Values estimated by a neural network for known or invented materials.

With ML-r2SCAN0, we obtain for Eu4CaF10 in Immm an ε∞ of 2.48.

Calculations on CaHgO2 in R-3m with ML-r2SCAN yield an electronic dielectric permittivity εel (r2SCAN meta-GGA) of 3.91.

With ML-HSE06, we obtain for Ac4Si2O7Se3 in I41/amd an ε∞ of 4.60.

Calculations on InBS3 in P21/c with ML-r2SCAN yield an ε∞ of 5.90.